{"compound": "BaLa2SnPo6", "space_group": "P-1", "method": "ML-DFT-r2SCAN", "estimated least direct gap [eV]": 0.71}
{"compound": "calcium lead copper fluoride CaPbCu2F8", "space_group": "P4/mcc", "method": "ML-DFT-HSE06", "estimated least direct gap [eV]": 4.59}
{"compound": "scandium yttrium fluoride ScYF6", "space_group": "R-3m", "method": "ML-HSEsol", "estimated least direct gap [eV]": 9.01}
{"compound": "strontium molybdenum neptunium oxide SrMoNpO6", "space_group": "P-31c", "method": "ML-DFT-HSE06", "estimated least direct gap [eV]": 2.26}
{"compound": "BaGa2B2O7", "space_group": "Cmcm", "method": "ML-DFT-r2SCAN", "estimated least direct gap [eV]": 4.95}
{"compound": "thulium copper gallium oxide Tm2CuGaO4", "space_group": "P2_1/c", "method": "ML-r2SCAN+U", "remark": "4f levels left out", "estimated least direct gap [eV]": 2.28}
{"compound": "gadolinium cobalt oxide GdCoO3", "space_group": "R-3c", "method": "ML-DFT-r2SCAN", "estimated least direct gap [eV]": 0.96}
{"compound": "Na8PuCr8RuO32", "space_group": "C2", "method": "ML-DFT-HSE06", "estimated least direct gap [eV]": 2.21}
{"compound": "S16H16FP3O4", "space_group": "P-1", "method": "ML-DFT-HSE06", "estimated least direct gap [eV]": 4.12}
{"compound": "Eu6SbBr9O3", "space_group": "P6_3mc", "method": "ML-r2SCAN+rVV10", "estimated least direct gap [eV]": 0.79}
{"compound": "Ag2GeS3", "space_group": "Cmc2_1", "method": "ML-DFT-r2SCAN", "estimated least direct gap [eV]": 1.09}
{"compound": "Tl5I4Cl", "space_group": "Immm", "method": "ML-r2SCAN+rVV10", "estimated least direct gap [eV]": 2.19}
{"compound": "potassium zinc cobalt fluoride K2ZnCoF6", "space_group": "Fm-3m", "method": "ML-r2SCAN+U", "estimated least direct gap [eV]": 3.91}
{"compound": "C4H3Cl3N2", "space_group": "P-1", "method": "ML-r2SCAN+rVV10", "estimated least direct gap [eV]": 3.97}
{"compound": "CaGd2MgAlGe3O11N", "space_group": "F222", "method": "ML-DFT-HSE06", "estimated least direct gap [eV]": 4.42}
{"compound": "Tl2AgPdBr2Cl3", "space_group": "P2_1", "method": "ML-r2SCAN+rVV10", "estimated least direct gap [eV]": 1.13}